We used a machine-learned model to estimate what the named method would give for every value below; these are not calculations or measurements. Some random noise has been added.

The interface segregation energy (lowest-energy interface site minus semiconductor bulk site) for the tungsten interstitial placed at the Pt-on-Si(111) interface (remark: an idealized interface), according to estimated r2SCAN, is about -3.2 eV.
In the estimated HSE06 description of a Br–Be defect pair (Br_Ge–Be_Ge) in zinc-blende Si0.5Ge0.5 (ordered alloy structure), the binding energy of the complex for neutral pair from neutral constituents (positive = bound) is 1.84 eV.
Using estimated HSE06, we find that the binding energy (positive if they attract) (between neutral defects) for a Pt_i-Co_i pair in h-BN is 2.7 eV.
Our estimated HSE06 estimate of the E_bind (positive if bound) for neutral defects for the (In(Ga) + Mo(Ga)) complex in monoclinic Ga2O3 is about 0.46 eV.
Q: What is the estimated r2SCAN interfacial segregation energy for substitutional beryllium at the interface of a-Nb₀.₉Ti₀.₁O₂.₄₅ on SiGe(100) (remark: an idealized interface; a learned potential made the glass)? A: -1.1 eV.
Q: What is the estimated HSE06 E_bind (neutral defects, energy cost of separating the pair) for Vac_Ga-Mn_Ga in beta-Ga₂O₃? A: 2.30 eV.
Question: For the Cu(001)/Ta-terminated TaB₂(0001) boundary decorated with 7.6e14 sulfur atoms per square centimetre (remark: this method has passed no lab check, and failed one on pairs that react), what is the interfacial work of separation (both surfaces relaxed, impurity retained by the one that binds it more strongly) in estimated r2SCAN+rVV10? Answer: about 1.1 J/m2.
The predicted relaxed work of adhesion for Au(001) on Y₂SiO₅(1̄11) with 0.91 ML of chromium where the two meet (remark: this method failed a lab check: a work of adhesion's change between two substrates), using estimated r2SCAN+rVV10, is 1.66 J/m2.
Method: estimated r2SCAN; property: minimum segregation energy (interface minus semiconductor interior, at the most favourable site); structure: an interface between Zr₅Pb₃ (relaxed from COD 1522609) and Si(100) containing the Sc_i defect (remark: an idealized interface); value: about -1.7 eV.
The estimated HSE06 binding energy (positive if they attract) (between neutral defects) for C on the Sn site complexed with Mn on the Sn site in rutile tin(IV) oxide (P4_2/mnm) is 1.5 eV.
Estimated HSE06 | a complex of selenium substituting for S and a single yttrium atom replacing W at nearest-neighbour separation in 1L WS₂ (remark: all defects neutral) | defect-defect binding energy | 0.2 eV
With the estimated HSE06 functional, the pairing energy (positive means attraction) for neutral pair from neutral constituents for the Zn_Ge–P_Ge center in diamond-cubic Ge (Fd3̄m) works out to about 1.5 eV.
The estimated r2SCAN value of the interfacial work of separation (both surfaces relaxed, impurity retained by the one that binds it more strongly) for Pt(001) deposited over 10.0 sulfur atoms per square nanometre on IrO₂(110) (remark: not checked against measurements) is 0.61 J/m2.
